Surrogate-model predictions

## Ir2Si(010) grown on rhombohedral LaAlO3(11-20)
surrogate r²SCAN+rVV10 results
remark: this method failed a lab check: work of separation
work per unit area to separate the interface into two free surfaces: 1.6 J/m2